| compound | symmetry | theory | n at 589 nm |
|---|---|---|---|
| Sn2TlBr5 | I4/mcm, no. 140 | ML-r2SCAN shifted to the HSE06 gap + SOC | 2.65 |
| SrAsIrO4 | Cc, no. 9 | ML-r2SCAN+U shifted to the HSE06 gap | 2.18 |
| C20H14I2F4O2 | P-1 | ML-r2SCAN+rVV10 shifted to the HSE06 gap | 1.85 |
| LiSbTeSe | Pca21 | ML-r2SCAN+rVV10 shifted to the HSE06 gap | 4.50 |
| cesium dimolybdate | P-1, no. 2 | ML-r2SCAN shifted to the HSE06 gap | 1.89 |
| TlWAsO6 | Pnma | ML-r2SCAN shifted to the HSE06 gap | 2.17 |
| K2BaS2 | P-3m1 | ML-r2SCAN+rVV10 shifted to the HSE06 gap | 1.99 |
| LaCs2N6O3Br15 | P-31c, no. 163 | ML-r2SCAN+rVV10 shifted to the HSE06 gap | 2.04 |
| Cs2BiWO8Ta | Ibca, no. 73 | ML-r2SCAN shifted to the HSE06 gap | 2.05 |
| AlZnGeN3 | P6_1, no. 169 | ML-r2SCAN shifted to the HSE06 gap | 2.18 |
| α-Mg4B2S6O25 | - | ML-r2SCAN shifted to the HSE06 gap | 1.58 |
| Te11H15N3Bi7 | P-1, no. 2 | ML-r2SCAN+rVV10 shifted to the HSE06 gap | 4.30 |
| As21H13RhF2N2S | P-1, no. 2 | ML-r2SCAN+rVV10 shifted to the HSE06 gap | 2.95 |
| Bi3AsSe3 | P2_1/m, no. 11 | ML-r2SCAN+rVV10 shifted to the HSE06 gap | 4.10 |
| RaEuHfZrO6 | F-43m | ML-r2SCAN shifted to the HSE06 gap + SOC | 2.18 |
| SrSb2Se4 | R3m, no. 160 | ML-r2SCAN+rVV10 shifted to the HSE06 gap | 4.59 |
| GaNiF5 | Pnna, no. 52 | ML-r2SCAN+U shifted to the HSE06 gap | 1.49 |
| BaPtP2O8 | C2/c, no. 15 | ML-r2SCAN shifted to the HSE06 gap | 1.89 |
| LaMg2RbTe4 | P2/m, no. 10 | ML-r2SCAN+rVV10 shifted to the HSE06 gap | 2.84 |
| TlReBr4 | C2/c | ML-r2SCAN+rVV10 shifted to the HSE06 gap | 2.47 |
| Hf7CeO16 | P1, no. 1 | ML-r2SCAN shifted to the HSE06 gap | 2.15 |
| C8H10LuLiO10 | Cmce, no. 64 | ML-r2SCAN+rVV10 shifted to the HSE06 gap | 1.64 |
| GaSCl | Pmn2_1, no. 31 | ML-r2SCAN+rVV10 shifted to the HSE06 gap | 2.09 |
| Mg5Ba5Si4N12 | P1, no. 1 | ML-r2SCAN shifted to the HSE06 gap | 2.29 |
| MgLiSb | F-43m, no. 216 | ML-r2SCAN+rVV10 shifted to the HSE06 gap | 3.27 |
| OsK2Rb3O6 | C2/m, no. 12 | ML-r2SCAN shifted to the HSE06 gap | 1.91 |
| Mg2Mn5Fe2CoAsO14 | P1 | ML-r2SCAN+U shifted to the HSE06 gap | 2.27 |
| MnAlTeI | P3m1 | ML-r2SCAN+rVV10 shifted to the HSE06 gap | 2.57 |
| C17H14Cu2I2GaP | P-1, no. 2 | ML-r2SCAN+rVV10 shifted to the HSE06 gap | 1.99 |
| PdK2H2Br8 | P2_1/c, no. 14 | ML-r2SCAN shifted to the HSE06 gap | 2.60 |
| Cd3CaS4 | P-43m, no. 215 | ML-r2SCAN+rVV10 shifted to the HSE06 gap | 2.29 |
| tantalum pentachloride | Pnma, no. 62 | ML-r2SCAN+rVV10 shifted to the HSE06 gap | 2.06 |